Estimates, from a fitted model

At 300 K, VS<sub>3</sub> has an ML-estimated stiffness coefficient C44 of 22.0 GPa.
IIRC the ML-estimated elastic stiffness c_44 of Sb<sub>2.89</sub>Te<sub>4.11</sub>Mo<sub>3</sub> is around 97 GPa.